Machine-learning estimates, not calculations

{"formula": "P63/mmc Hf(0001) on P4/mmm MnAl(001)", "xc": "ML-predicted r2SCAN+rVV10", "work of separation [J m⁻²]": 4.15}
{"formula": "film of Pm-3m YPt3(100) on C2/c Li3TaO4(001)", "xc": "ML-predicted r2SCAN+rVV10", "remark": "this method failed a lab check: work of separation", "work of separation [J m⁻²]": 1.46}
{"formula": "P-3m1 Nd2O3(0001) on I-42d ZnSiAs2(110)", "xc": "ML-predicted r2SCAN+rVV10", "work of separation [J m⁻²]": 0.99}
{"formula": "I41md TaP(103) on Fm-3m LaTe(100)", "xc": "ML-predicted r2SCAN+rVV10", "work of separation [J m⁻²]": 1.7}
{"formula": "Fm-3m LaH2(111) on F-43m BeS(111)A", "xc": "ML-predicted r2SCAN+rVV10", "remark": "this method failed a lab check: work of separation", "work of separation [J m⁻²]": 1.33}
{"formula": "film of I4/m XeIF7(001) on I41/a SrMoO4(001)", "xc": "ML-predicted r2SCAN+rVV10", "work of separation [J m⁻²]": 0.22}
{"formula": "film of P-3m1 Ag2F(10-10) on R-3m AgInO2(01-12)", "xc": "ML-predicted r2SCAN+rVV10", "remark": "this method failed a lab check: work of separation", "work of separation [J m⁻²]": 1.05}
{"formula": "Fd-3m SrPd2(100) on Fm-3m Co2FeAl(100)", "xc": "ML-predicted r2SCAN+rVV10", "work of separation [J m⁻²]": 3.07}
{"formula": "P63/mmc CrSb(10-10) on Pbca PdSe2(001)", "xc": "ML-predicted r2SCAN+rVV10", "remark": "this method failed a lab check: work of separation", "work of separation [J m⁻²]": 0.74}
{"formula": "I4/m Zr5Te4(100) on P-3m1 BaMg2P2(0001)", "xc": "ML-predicted r2SCAN+rVV10", "remark": "this method failed a lab check: work of separation", "work of separation [J m⁻²]": 0.42}
{"formula": "P63/mmc NbSe2(0001) on P63/mmc Ti2AlN(0001)", "xc": "ML-predicted r2SCAN+rVV10", "work of separation [J m⁻²]": 3.12}
{"formula": "Fm-3m CoSi2(111) on C2/m TaTe2(20-1)", "xc": "ML-predicted r2SCAN+rVV10", "work of separation [J m⁻²]": 0.66}
{"formula": "P-3m1 NiTe2(0001) on Fm-3m PtSn2(111)", "xc": "ML-predicted r2SCAN+rVV10", "work of separation [J m⁻²]": 0.7}
{"formula": "film of C2/m Ga2O3(100) on R-3m CaUO4(01-12)", "xc": "ML-predicted r2SCAN+rVV10", "work of separation [J m⁻²]": 0.8}
{"formula": "film of P63mc Ru7B3(10-10) on P21/c La2SiO5(100)", "xc": "ML-predicted r2SCAN+rVV10", "remark": "this method failed a lab check: work of separation", "work of separation [J m⁻²]": 1.57}
{"formula": "film of R-3 ZnTiO3(10-14) on P42/nmc HfO2(100)", "xc": "ML-predicted r2SCAN+rVV10", "work of separation [J m⁻²]": 1.83}